Learned estimates of DFT results for real and hypothetical materials (not calculations)

Q: What does ML-r2SCAN give for a (110) slab of CuHgAlTe3 (space group I-42d, no. 122)?
A: The surface energy per unit area is 0.30 J/m2.